Crystal, Symmetry, System, Method, Result
tetragonal Ta2Ni9Au, P4/mmm, -, ML-r2SCAN, logarithmic volume derivative of the magnetic moment 3.26
hexagonal Zr5In3Se, P6_3/mcm, -, ML-r2SCAN, unscreened Drude plasma energy 2.18 eV
monoclinic Na2SrCeO4, P2/m, -, ML-r2SCAN shifted to the HSE06 gap, long-wavelength refractive index 1.83
LaCu3Si2O10, C2/c, -, ML-r2SCAN, largest ωLO among the polar modes 1009 cm-1
tetragonal Y4Hf8Zr21Pd22, I4mm, -, ML-r2SCAN, reflectance at 650 nm 58.4 %
tetragonal SmAgOPo, P4/nmm, -, ML-r2SCAN, "ωLO,max at Γ 487 cm-1"
orthorhombic ErPdCu4, Aem2, -, ML-r2SCAN, Debye temperature 301 K
orthorhombic Ca3MgIr3, Cmcm, -, ML-r2SCAN, "ε″ (interband, 1 eV) 21.1"
hexagonal TaNi6Ge4, P-6m2, -, ML-r2SCAN, "ε″ (interband, 2 eV) 18.8"
CoTi4Te8, P-4n2, -, ML-r2SCAN+rVV10, Im(ε) at 633 nm 11.1
Ba4ZrAs4, P-1, -, ML-HSE06, estimated minimum direct band gap 1.54 eV
rhombohedral CoRh2Al8, R3m, -, ML-r2SCAN, luminous transmittance T_lum for a 10 nm thin film 30.7 %
rhombohedral Zr2Pt3Au3, R-3m, -, ML-r2SCAN, root-mean-square Fermi velocity 5.09 ×10⁵ m/s
tetragonal Y4AgInS8, I-4, -, ML-r2SCAN+rVV10 and r2SCAN, "highest transverse thin-film piezoelectric coefficient e31,f 0.61 C m⁻²"
rhombohedral ordered ZnSe0.75Te0.25, R3m, "(10-116) facet, from the bulk band edges", ML-HSE06, conduction band minimum below the vacuum level 4.01 eV
rhombohedral Ag3In2, R-3m, -, ML-r2SCAN, maximum plasma energy ħω_p 7.77 eV
tetragonal Sr4CuSn6Ge8Rh, P-4m2, -, ML-r2SCAN, αs (opaque sample) 39.9 %
triclinic Cr2HfSnS6, P1, -, ML-r2SCAN+U shifted to the HSE06 gap, birefringence at 589 nm 0.47
monoclinic C8F4N8, P2_1, -, ML-r2SCAN+rVV10, amorphous limit of the lattice thermal conductivity 0.681 W/m·K
SnCo3In4, P4/mmm, -, ML-r2SCAN, mean atomic volume 18.5 A^3/atom
tetragonal LaNi2SbP, P4/nmm, -, ML-r2SCAN, "ε″ (interband, 3 eV) 11.6"
orthorhombic CaHf4Al13Zn2, Pca2_1, -, ML-r2SCAN, reflectance at 550 nm 59.7 %
Na2KInSb2, Ibam, -, ML-r2SCAN+rVV10, hole effective mass along the c axis 0.44 m_e
trigonal LiMgScBr6, P-31c, at T = 300 K, ML-r2SCAN+rVV10, thermal diffusivity due to phonons 0.73 mm²/s